Output of a DFT surrogate for real and hypothetical materials.

ML-HSE06 hybrid DFT run on RhPmO3 [#11] (remark: 4f levels left out) finished: predicted band gap = 2.4 eV
ML-r2SCAN+rVV10 with HSE06 band edges run on Tl(0001) on LaOCl(001) (matlockite structure) finished: electron barrier = 1.2 eV